Machine-learning estimates, not calculations

Q: What does ML-HSE06 give for Sc_Ti-Si_Sr in tetragonal strontium titanium trioxide?
A: The binding energy (positive if they attract) (between neutral defects) is 2.74 eV.

Q: What does ML-estimated HSE06 give for F_O-Cr_i in monoclinic zirconium(IV) oxide?
A: The binding energy (positive if they attract) (F_O(0) + Cr_i(-1) → F_O–Cr_i(-1)) is 0.55 eV.